Formula & Symmetry & System & Method & Result \\
\hline
SrZn2O4 & R-3c & temperature: 300 & ML-DFT-r2SCAN & κ$_L$ (avg., isotopically pure, 300 K, r2SCAN-BTE) 3.06 W/(m·K) \\
CsAgIn2Se4 & P3121 & - & ML-DFT-r2SCAN & κ$_L$ (avg., isotopically pure, 300 K, r2SCAN-BTE) 0.52 W/(m·K) \\
monoclinic Ca$_6$Bi$_3$P & P2$_1$/c, no. 14 & temperature: 300 & ML-DFT-r2SCAN & κ$_L$ (avg., isotopically pure, 300 K, r2SCAN-BTE) 0.65 W/(m·K) \\
K2ZnSe2 & Cmmm & - & ML-r2SCAN+rVV10 & κ$_L$ (avg., isotopically pure, 300 K, r2SCAN-BTE) 1.19 W/(m·K) \\
tetragonal AgCuCdSiS$_4$ & I$\bar{4}$, no. 82 & temperature: 300 & ML-DFT-r2SCAN & κ$_L$ (avg., isotopically pure, 300 K, r2SCAN-BTE) 1.58 W/(m·K) \\
TlLi₂PSe₄ & I-42m & temperature: 300 & ML-r2SCAN+rVV10 & κ$_L$ (avg., isotopically pure, 300 K, r2SCAN-BTE) 0.50 W/(m·K) \\
rhombohedral KBi$_3$Sn$_4$Ge$_3$Fe$_3$As$_{12}$ & R3, no. 146 & temperature: 300 & ML-r2SCAN+rVV10 & κ$_L$ (avg., isotopically pure, 300 K, r2SCAN-BTE) 1.61 W/(m·K) \\
trigonal Gd$_3$AlS$_6$ & P3m1, no. 156 & T/K = 300 & ML-DFT-r2SCAN & lattice thermal conductivity without isotope scattering 2.87 W/(m·K) \\
orthorhombic Cs$_2$FeVS$_4$ & Fddd, no. 70 & - & ML-r2SCAN+rVV10 & κ$_L$ (avg., isotopically pure, 300 K, r2SCAN-BTE) 1.25 W/(m·K) \\
trigonal MgTi$_3$MnIrO$_{10}$ & P$\bar{3}$1c, no. 163 & T/K = 300 & ML-r2SCAN+U & lattice thermal conductivity without isotope scattering 4.7 W/(m·K) \\
monoclinic Ca$_4$Y$_3$HoO$_{10}$ & C2/c, no. 15 & T/K = 300 & ML-DFT-r2SCAN & lattice thermal conductivity without isotope scattering 5.7 W/(m·K) \\
Bi2MgSe4 & Fd-3m & at 300 K & ML-r2SCAN+rVV10 & lattice thermal conductivity without isotope scattering 1.97 W/(m·K) \\
orthorhombic BaAgAs & Pnma, no. 62 & T/K = 300 & ML-DFT-r2SCAN & lattice thermal conductivity without isotope scattering 1.14 W/(m·K) \\
monoclinic NdBeCu$_3$GeTe$_6$ & C2/c, no. 15 & - & ML-DFT-r2SCAN & κ$_L$ (avg., isotopically pure, 300 K, r2SCAN-BTE) 1.35 W/(m·K) \\
monoclinic RbSc$_9$Tl$_3$PH$_2$O$_{22}$ & P2$_1$/c, no. 14 & temperature: 300 & ML-DFT-r2SCAN & κ$_L$ (avg., isotopically pure, 300 K, r2SCAN-BTE) 2.51 W/(m·K) \\
orthorhombic ZnInON & Pca2$_1$, no. 29 & - & ML-DFT-r2SCAN & κ$_L$ (avg., isotopically pure, 300 K, r2SCAN-BTE) 27.2 W/(m·K) \\